# Approximate values from a learned model for real and hypothetical materials

At the ML-r2SCAN level, the (010) surface of Sm4Co17B3 (Cmmm) shows a surface energy γ of 1.9 J m-2.